# Properties predicted by machine learning for possibly hypothetical materials

ScNi2Rh(001) slab (Cmcm)
functional: ML-RPBE
adsorption energy of H by RPBE: -0.71 eV

Cu2CdSnTe4(100) slab (I-4)
functional: an ML model of the study of adsorption in HSE06 (starting from r2SCAN's structures)
adsorption energy of S by HSE06: -0.38 eV

Ga3Al8IrS18 (P21/m), (100) surface
functional: an ML model of the study of adsorption in HSE06 (starting from r2SCAN's structures)
adsorption energy of H by HSE06: -0.07 eV

NdAl4Ag (F-43m), (111) surface
functional: ML-r2SCAN meta-GGA
adsorption energy of CO by r2SCAN: -1.07 eV

GaPb(10-10) slab (P6_3/mmc)
functional: an ML model of the study of adsorption in HSE06 (starting from r2SCAN's structures)
adsorption energy of N by HSE06: 1.20 eV

CaRu7 (Fm-3m), (311) surface
functional: an ML model of the study of adsorption in HSE06 (starting from r2SCAN's structures)
adsorption energy of H by HSE06: -0.94 eV

B2YMoO6(210) slab (Fm-3m)
functional: ML-RPBE
adsorption energy of H by RPBE: -0.02 eV

Ni2GaSi6(101) slab (Immm)
functional: ML-r2SCAN meta-GGA
adsorption energy of H by r2SCAN: -0.24 eV